YMoC2 [R-3m] / ML-r²SCAN / resistivity at 300 K 97 μΩ cm
Au3Ba on top of a-HfSiO4, with 2 interfacial O atoms per nm² / ML-r²SCAN (remark: a learned potential made the glass) / unrelaxed work of separation 1.5 J/m²
AsPS2 [P63/mmc] / ML-r2SCAN+rVV10 / shear modulus 13 GPa
GeSbSeS glass (atomic ratio Ge:Sb:Se:S = 11:23:41:25) / ML-r2SCAN with HSE06's shift (remark: a learned potential made the glass; this method failed a lab check) / predicted Tauc gap 1.7 eV
Tl2AlAsSe3 [Cm] / ML-r2SCAN+rVV10 / formation energy -0.5 eV/atom
Cs2PuS3 [P21/m] / ML-r2SCAN+rVV10 / mean lattice thermal conductivity with one isotope of each element at 300 K by the Boltzmann equation in r2SCAN 1.1 W/(m K)
LiMg2AlS4 [I-42m], (Li_Mg + Mg_Li) defect complex, charge: 0 / ML-r²SCAN / energy to exchange two nearby atoms 0.6 eV
Ti2ReMg [Fm-3m] / ML-r2SCAN+rVV10 / bulk modulus 147 GPa
interface of InGaAs (37.5% In) with In0.625Al0.25Ga0.125P on a (001) In0.375Al0.625P substrate / ML-HSE06 with spin–orbit coupling (remark: this method failed a lab check) / hole barrier from the first layer into the second 0.7 eV
LaNi3 on InGaP2(110) / ML-r²SCAN / interface energy -1.3 J/m²
M′-fergusonite-structured yttrium tantalate (−111) with a copper(111) overlayer / ML-r2SCAN+rVV10 with HSE06 band edges / electron barrier 1.8 eV
wolframite-structured magnesium tungstate (010) with a tin(100) overlayer / ML-r2SCAN+rVV10 (remark: this method failed a lab check) / work of separation 0.4 J/m²
interface of cadmium sulfide with InGaP (93.75% In) on a (001) Al0.75Ga0.25P substrate / ML-HSE06 with spin–orbit coupling (remark: this method failed a lab check) / electron barrier from the first layer into the second 0.4 eV
K3MnTe2 [R-3c] / ML-r2SCAN+rVV10 / formation energy -1.0 eV/atom
GaS [P63/mmc] / ML-r2SCAN+rVV10 / mean lattice thermal conductivity with one isotope of each element at 300 K by the Boltzmann equation in r2SCAN 30 W/(m K)
Fr4KVWO4F8 [P-1] / ML-r²SCAN / shear modulus 10 GPa